We used a machine-learned model to estimate what the named method would give for every value below; these are not calculations or measurements. Some random noise has been added.

Entry for germanium containing an interstitial O atom attached to a vacancy decorated with four Sn on adjacent substitutional sites (remark: all defects neutral): estimated HSE06 interstitial trapping energy = 1.0 eV.
At the estimated HSE06 level, the total association energy (energy released when the vacancy and all dopants come together, all species neutral) for the dopant-decorated vacancy Be2Si2V in Ge is about 1.0 eV.
Estimated r2SCAN solute segregation energy (energy with the dopant at its preferred interface site less that with it in the semiconductor) for amorphous TiO2 on Si(001) with N on the Si sublattice at the interface (remark: an idealized interface; a learned potential made the glass): about -1.73 eV.
Evaluating the pair binding strength (energy by which the neutral pair lies below its separate neutral constituents) for one Cu atom in an interstitial position immediately neighbouring an interstitial Al atom in bulk 2H-WSe2 with estimated HSE06 gives 0.33 eV.
Result for SiGe, ordered as zinc blende (the real alloy is random) with N at an interstitial site sitting right next to interstitial Fe, estimated HSE06 level, binding energy (energy released when two neutral defects form a neutral pair): about 1.39 eV.
Property: sequential binding energy (energy with which the preformed neutral cluster holds one further neutral interstitial); system: germanium containing interstitial Fe attached to the dopant-decorated vacancy TeV; estimated HSE06 value: 3.2 eV.
The estimated HSE06 interstitial trapping energy (energy before capture minus energy after, neutral charge states throughout) for the complex formed when an extra Nb atom between lattice sites joins a vacancy whose nearest neighbours include four Ge in silicon is 2.6 eV.
The value we adopt for the estimated r2SCAN relaxed separation work (lower of the values for leaving the impurity on the film or on the substrate) of a layer of Bi(0001) on a substrate of Ta2Si(101) (CuAl2 structure) with Mn at 7.4 atoms per nm² sandwiched between them (remark: not checked against measurements) is 1.9 J/m2.
This section concerns the AgMg(110)/CuAl2-type W2B(101) stack with O at an areal density of 11.5 nm^-2 between the layers (remark: not checked against measurements), whose relaxed work of separation (impurity left on the energetically preferred surface) in estimated r2SCAN is 2.4 J/m².
Note that the estimated r2SCAN segregation energy (energy change on moving the dopant from inside the semiconductor to its most stable interface site) for an interface between Co and Si(001) containing an interstitial Hf atom (remark: an idealized interface) is -3.35 eV.
Note on a single N interstitial and the W_i defect on neighbouring sites in AlAs (F-43m): pairing energy (isolated neutral defects minus neutral pair, positive if bound) with estimated HSE06 is 2.3 eV.
Estimated r2SCAN+rVV10 puts the work of separation (relaxed separated slabs minus the joined interface, per unit area, with the impurity on its preferred side) for the Co(0001)/SiO2(101) (α-cristobalite structure) interface after the addition of 7.3e14 atoms/cm² of N (remark: this method failed a lab check: a work of adhesion's change between two substrates) at 0.55 J/m².
As for a layer of W(110) on a substrate of rhombohedral perovskite-type LaAlO3(10-14) with 7.4 H atoms per square nanometre sandwiched between them (remark: this method failed a lab check: a work of adhesion's change between two substrates), the separation energy per unit area (after relaxation, impurity kept on the side that minimizes the energy) with estimated r2SCAN+rVV10 comes out at 1.5 J/m².
Question: For a pair of adjacent defects in GaP (F-43m) comprising an extra W atom between lattice sites and a single Al interstitial, what is the neutral complex binding energy in estimated HSE06? Answer: 0.7 eV.
